Estimates, from a fitted model

compound | ML-estimated band gap [eV]
CdAsSe: 1.14
Na2Si2Cd2.88Hg0.12S8: 3.15
BaGa1.9Al0.1SiSe6: 2.82
TmTlS2 (R-3m): 2.01
GeBi4Te6.25Se0.75: 0.25
Cs3Bi1.3Sb0.7Br9: 2.42
InPSe2O8: 4.71
La2MoN0.75O4.25: 1.38
BaH2PdO4: 1.97
SnAg2K2S4: 2.55
Ag3V3Tl2O12: 2.17
InHgCuSe3: 0.86
Mo0.69W0.31Te2: 0.50
SrMn0.94Cu0.06O3: 2.24
Ba0.4Sr1.6ZnWO6: 3.63
Ru0.11Ba0.89TiO3: 2.52
Zn0.3Cd0.7SiAs2: 1.65
B0.92Sb0.08PS4: 2.92
Eu0.9Sr0.1F2: 3.66
CsTmBaSe3 (Cmcm): 2.87
NiY2MnSe6: 0.67
ZrPtBa2Se6: 1.00
La4CrS9Sb: 1.40
Ba3Ho2As4S16: 2.48
SrH2Au2I10: 1.45
LiLaSi0.96Sn0.04S4: 3.61
Bi0.97Dy0.03SbO4 (I41/amd): 3.23
MnEuSe4Ge (Ama2): 1.96
BH2ClN0.06O1.94: 6.59
TaTiN3: 1.30
Cs3.2K0.8Zn2Sb2Se7: 2.07
CuSb0.27Bi0.73S2: 1.03